Estimates, from a fitted model

Table. ML-estimated bulk modulus B [GPa].
PPd = 136
Mn3Cu0.93Sn0.07N0.91 = 124
Ba3Mn2H20 = 28.9
CeTa2Se2 = 71
Eu1.9Sr0.1O3 = 138
I4/mmm As2BMgNa = 32.4
NaF1.99Cl0.01 = 29.7
Sr0.02Ca0.98 = 17.8
ordered Cs1.5Na0.5WO4 = 27.8
F2 = 4.01
GeC (germanium carbide) (P6_3mc) = 197
Ta3Ga = 213
Si2Ir = 203
LaRu4B12 = 238
La3Al3As4Se6S9 = 35.5
Tc0.97Ge0.03 = 291